# Estimates from a network trained on simulations for materials that may not exist

Be2BiClNiO5Zn (P21, monoclinic) by ML-r2SCAN => hole mass 4 m0
ZnSe0.5Te0.5/AlAs0.375P0.625 interface, (001) orientation, at the in-plane lattice constant of ZnSe by ML-HSE06+SOC (remark: this method failed a lab check) => barrier height for electrons going from ZnSe0.5Te0.5 to AlAs0.375P0.625 -0.5 eV
Fr3H6In (Fm-3m, cubic) by ML-HSE06 => estimated band gap 2.6 eV
As2BFeH2O10Sr (C2/c, monoclinic) by ML-HSE06 => ion-clamped dielectric constant 3.1